Estimates, from a fitted model

# ML-estimated room-temperature thermal conductivity [W/(m K)]; ML-estimated bulk modulus [GPa]; ML-estimated mean atomic volume [Å³]; ML-estimated energy of formation [eV/atom]; ML-estimated polycrystalline shear modulus [GPa]
Zn1.5165Hg0.1685In2.21S5 | 2.53, 58, 22.6, -0.78, 21.6
Dy(InSe2)3 | 0.70, 49.0, 26.0, -1.00, 21.1
Ti2.95K0.05Sb | 7.8, 107, 18.09, -0.47, 49.8
Sb3Ir7 | 9.8, 219, 16.47, -0.10, 71
MnSbSe3 | 1.47, 33.9, 24.6, -0.48, 16.9
NbBa2BO6 | 2.30, 92, 14.46, -3.13, 44.9
SnCdSb2 | 3.41, 47.9, 33.9, -0.05, 18.5
Na4P3Te4 | 0.96, 21.3, 28.3, -0.58, 10.5